A fitted model's guesses for real and hypothetical materials (not first-principles results)

We ran ML-r²SCAN+rVV10 with HSE06 band edges on F-43m CuBr(110) on Cc Cu2SnS3(010) and found that its valence-band edge of CuBr above that of Cu2SnS3 is -0.42 eV.